AlSb(001)/Hf2Ga interface
functional: ML-r2SCAN with HSE06 band edges
remark: this method failed a lab check
hole barrier: 0.63 eV

Zn3Ga2Rh3 (P3, no. 143)
functional: ML-r2SCAN meta-GGA
interband ε2 (1.5 eV): 21.5

BaSi3 (I4/mmm, no. 139)
functional: ML-r2SCAN meta-GGA
volume: 22.8 Å³/atom

CsTlCr2I8 (P-3, no. 147)
functional: ML-r2SCAN+U+rVV10 shifted to the HSE06 gap
direct absorption at 589 nm: 8.3 per μm

RbKGeSe2S (C2/m, no. 12), absolute temperature 300 K
functional: ML-r2SCAN+rVV10
lattice thermal conductivity in 100 nm grains: 0.51 W/(m K)

MgPdPt2O6 (Cmmm, no. 65), Fe replacing Mg
functional: ML-DD-RSH-CAM
remark: further charges may be stable
transition level below conduction band (+1/0): 1.59 eV

CsRb3Na2As2 (P3m1, no. 156)
functional: ML-r2SCAN + SOC
r2SCAN gap with the coupling: 0.47 eV

Cu2ZnTeSe4 (I-42m)
functional: ML-r2SCAN meta-GGA
mean phonon frequency: 132 cm-1